According to ML-r²SCANh, Mg3WO6 (No. 146) (remark: without LO-TO splitting) has a highest-frequency Γ mode without LO–TO splitting of 837 1/cm.